These calculated values have been blurred a little, so none is exact

We ran approximate DFT-HSE06 on the Y–Li complex (Y_Al–Li_Al) in AlN (aluminum nitride) (remark: the host may rearrange around Li_Al–Y_Al(+1)) and found that its E(+1/-1) - E_VBM is 1.46 eV.
We ran approximate DFT-HSE06 on Ca on Ga's site next to a vacancy of Ga in wurtzite GaN (space group P63mc) (remark: Ca_Ga–v_Ga can rearrange into a lower defect) and found that its E_bind (> 0 is attractive) for Ca_Ga⁻¹ + V_Ga⁻² → (Ca_Ga-V_Ga)⁻³ is -0.79 eV.
We ran approximate DFT-HSE06 on the H–H complex (H_i–H_i) in ZrSiO4 (zirconium silicate) (space group I4_1/amd, No. 141) and found that its E_bind (> 0 is attractive) for Fermi level at the host's own trapped electron's level is 0.26 eV.
We ran approximate DFT-r2SCAN on Li migration by the interstitial mechanism in Al2O3 (space group R-3c) (corundum, charge +1) and found that its E_mig within the (0 0 1) plane is 2.13 eV.
We ran approximate DFT-HSE06 on N on O's site next to interstitial H in MgO (space group Fm-3m) and found that its E(0/-2) - E_VBM is 6.38 eV.
We ran approximate DFT-HSE06 on the O–B complex (O_C–B_C) in 4H-silicon carbide (space group P6_3mc, No. 186) and found that its E(+1/0) - E_VBM is 2.63 eV.
We ran approximate DFT-HSE06 on P on Si's site next to interstitial H in β-Si3N4 (space group P63/m) (remark: some electrons of P_Si–H_i(-4) may be the host's own; P_Si–H_i(-4) may not be converged; some electrons of P_Si(-3) may be the host's own) and found that its E_bind (> 0 is attractive) for P_Si⁻³ + H_i⁻¹ → (P_Si-H_i)⁻⁴ is 0.01 eV.
We ran approximate DFT-HSE06 on the Sc–S complex (Sc_Hf–S_O) in monoclinic hafnia (space group P2_1/c, No. 14) (remark: a level of S_O–Sc_Hf may be missing) and found that its E(+3/+1) - E_VBM is 2.13 eV.
We ran approximate DFT-HSE06 on the N–Cl complex (N_O–Cl_O) in m-zirconium dioxide (remark: the host may rearrange around Cl_O–N_O(+2)) and found that its E_bind (> 0 is attractive) for Cl_O⁺¹ + N_O⁺¹ → (Cl_O-N_O)⁺² is 0.72 eV.
When Si on Ge's site next to a vacancy of Ge in alpha-quartz GeO2 (space group P3121) is calculated with approximate DFT-HSE06 (remark: Si_Ge–v_Ge(0) has rearranged away from the named sites; the host may rearrange around Si_Ge–v_Ge(0); Si_Ge–v_Ge can rearrange into a lower defect; v_Ge can rearrange into a lower defect), the E_bind (> 0 is attractive) for Fermi level at the host's own trapped hole's level is 0.38 eV.
When the Zr–Si complex (Zr_Y–Si_Y) in cubic yttria (space group Ia-3, No. 206) is calculated with approximate DFT-HSE06, the E_CBM - E(0/-1) is 0.22 eV.
We ran approximate DFT-HSE06 on Be on B's site next to Mg on B's site in BN (space group F-43m) and found that its E_bind (> 0 is attractive) for Be_B⁻¹ + Mg_B⁺¹ → (Be_B-Mg_B)⁰ is 0.98 eV.
When the vacancy–C complex (V_Al–C_As) in AlAs (aluminum arsenide) is calculated with approximate DFT-HSE06 (remark: C_As–v_Al(0) can rearrange into a lower defect; C_As–v_Al can rearrange into a lower defect), the E(0/-1) - E_VBM is 0.42 eV.
We ran approximate DFT-HSE06 on Cl on S's site next to Cl on S's site in zinc-blende ZnS (space group F-43m) (remark: the host may rearrange around Cl_S–Cl_S(0)) and found that its E_bind (> 0 is attractive) for neutral pair from neutral constituents is 0.83 eV.
We ran approximate DFT-HSE06 on the vacancy–Si complex (V_O–Si_Hf) in HfSiO4 (hafnium silicate) (space group I4_1/amd, No. 141) and found that its E(0/-1) - E_VBM is 4.82 eV.
We ran approximate DFT-HSE06 on the N–Ge complex (N_O–Ge_Si) in low quartz (silica) and found that its E_bind (> 0 is attractive) for Ge_Si⁰ + N_O⁻¹ → (Ge_Si-N_O)⁻¹ is 0.24 eV.